Y2NiSi3 (#69) | ML-r2SCAN | density of states at the Fermi level 0.44 per eV per atom
ZnAlB (#156) | ML-r2SCAN | density of states at the Fermi level 0.19 per eV per atom
Ca8HfRhWAu (#107) | ML-r2SCAN | density of states at the Fermi level 0.64 per eV per atom
Nd2AgGa7 (#115) | ML-r2SCAN | density of states at the Fermi level 0.20 per eV per atom
Ta3WV2 (#123) | ML-r2SCAN | density of states at the Fermi level 0.9 per eV per atom
Mg2YS3 (#164) | ML-r2SCAN | density of states at the Fermi level 0.18 per eV per atom
SrAs2Al3 (#12) | ML-r2SCAN | density of states at the Fermi level 0.15 per eV per atom
MoSi62As (#165) | ML-r2SCAN | density of states at the Fermi level 0.09 per eV per atom
CaMg4Cu2 (#65) | ML-r2SCAN | density of states at the Fermi level 0.46 per eV per atom
CoSbPt7Rh5 (#123) | ML-r2SCAN | density of states at the Fermi level 1.1 per eV per atom
La2AgIn8 (P4/mmm) | ML-r2SCAN | density of states at the Fermi level 0.44 per eV per atom
Ti2TaZn9 (P4/mmm) | ML-r2SCAN | density of states at the Fermi level 0.50 per eV per atom
CsIn2O6 (#227) | ML-r2SCAN | density of states at the Fermi level 0.51 per eV per atom
Y3MoIr2In2Sn (Amm2) | ML-r2SCAN | density of states at the Fermi level 0.68 per eV per atom
Li3MnNb4O12 (#1) | ML-r2SCAN | density of states at the Fermi level 0.15 per eV per atom
Sc2Co3Si5 (#72) | ML-r2SCAN | density of states at the Fermi level 0.43 per eV per atom